Rough figures, taken from calculations and perturbed at random.

As for Be substituting for Al, Ga or In at the In<sub>0.5</sub>Al<sub>0.5</sub>P/In<sub>0.5</sub>Ga<sub>0.5</sub>P(001) interface (sheet concentration of 0.78×10¹⁴ atoms/cm²), the E<sub>seg</sub> (relative to bulk In<sub>0.5</sub>Ga<sub>0.5</sub>P) with approximate r2SCAN comes out at about -0.02 eV.
According to approximate r2SCAN, the ΔE<sub>seg</sub> (bulk Si → interface) for Tl in place of Ge or Si at the interface of Si0.75Ge0.25 on Si(001) (0.84×10¹⁴ per cm²) (remark: the alloy is an ordered stand-in) equals -0.15 eV.
The approximate r2SCAN E<sub>seg</sub> (relative to bulk GaN) for Zn in place of Al or Ga at the interface of AlN on GaN(0001) (2.85×10¹⁴ per cm²) is -0.13 eV.
Applied to H_i at the Ge/Si(110) heterointerface (sheet concentration of 1.59×10¹⁴ atoms/cm²), approximate r2SCAN gives the ΔE<sub>seg</sub> (bulk Si → interface) as about -0.01 eV.
As for N incorporated on Ge or Si sites at the boundary between the Si<sub>0.5</sub>Ge<sub>0.5</sub> layer and the underlying Si(110) (sheet concentration of 1.19×10¹⁴ atoms/cm²) (remark: another sort of site lies lower; the alloy is an ordered stand-in), the E<sub>seg</sub> (relative to bulk Si<sub>0.5</sub>Ge<sub>0.5</sub>) with approximate r2SCAN comes out at 0.0 eV.
The approximate HSE06 ΔE<sub>seg</sub> (bulk Si → interface) for Ga in place of Ge or Si at the interface of Si0.75Ge0.25 on Si(110) (1.19×10¹⁴ per cm²) (remark: the alloy is an ordered stand-in) is -0.16 eV.
For Mg_Al or Mg_In at the In<sub>0.5</sub>Al<sub>0.5</sub>As/InP(001) interface (sheet concentration of 1.43×10¹⁴ atoms/cm²), the E<sub>seg</sub> (relative to bulk InP) at the approximate r2SCAN level of theory is -0.06 eV.
